amorphous zirconium boron silicon oxynitride (Zr0.57B0.32Si0.11O1.018N0.548) by ML-r2SCAN (remark: a learned potential made the glass) → ε(0) 17.6